Q: What does ML-hybrid DFT (HSE06) give for Zn2GaAlS4 in I-42m?
A: The electronic part of the relative permittivity (εel) is 5.64.

Task: estimate the ML-DFT (r2SCAN) result for monoclinic Sn4Ga6Zn9Te19Se3 in P2_1/m.
Answer: r2SCAN electronic dielectric constant 9.9